Neural-network predictions for real and hypothetical materials.

| Crystal | Theory | Remark | Hole barrier [eV] |
|---|---|---|---|
| monoclinic TaSb2(001)/hexagonal SrAs(10-10) stack | ML-r2SCAN+rVV10 with HSE06 band edges | this method failed a lab check | 0.59 |